Estimated by a model fitted to DFT

## I4/mcm Co2B(110) on P4/mmm BaNb7O9(001)
surrogate r2SCAN+rVV10 results
W_sep: 1.9 J m-2

## Cmcm NbB(010) on P63/mmc Mg(0001)
surrogate r2SCAN+rVV10 results
W_sep: 2.8 J m-2

## BaO-terminated barium titanate (001) (cubic perovskite type)–palladium(111) interface
surrogate r2SCAN+rVV10 results
remark: this method failed a lab check: a work of adhesion's change between two substrates
W_sep: 0.9 J m-2

## rhombohedral arsenic(0001) covered by tetragonal NbPd3(112)
surrogate r2SCAN+rVV10 results
W_sep: 1.7 J m-2

## tetragonal HfSiS(001) covered by NaCl-type indium monotelluride (100)
surrogate r2SCAN+rVV10 results
W_sep: 0.3 J m-2

## trirutile zinc antimonate (100) covered by orthorhombic CaTi2O4(001)
surrogate r2SCAN+rVV10 results
remark: this method failed a lab check: work of separation
W_sep: 3.2 J m-2

## silica(100) (P41212) covered by B2 NdZn(100)
surrogate r2SCAN+rVV10 results
remark: this method failed a lab check: work of separation
W_sep: 2.9 J m-2

## Fm-3m Pd(110) on R-3c Ni3C(01-12)
surrogate r2SCAN+rVV10 results
W_sep: 3.9 J m-2

## orthorhombic InGaN2(010) [wurtzite (10-10)] covered by tetragonal CoPt(001)
surrogate r2SCAN+rVV10 results
remark: this method failed a lab check: work of separation
W_sep: 2.7 J m-2

## germanium dioxide (110) (rutile structure)–zinc(0001) interface
surrogate r2SCAN+rVV10 results
remark: this method failed a lab check: a work of adhesion's change between two substrates
W_sep: 0.8 J m-2

## hexagonal Ta2GaC(0001) covered by anti-ThCr2Si2-type Gd2BiO2(001)
surrogate r2SCAN+rVV10 results
W_sep: 3.3 J m-2

## hexagonal sodium antimonide (10-10) covered by cubic LaZn(111)
surrogate r2SCAN+rVV10 results
remark: this method failed a lab check: work of separation
W_sep: 0.9 J m-2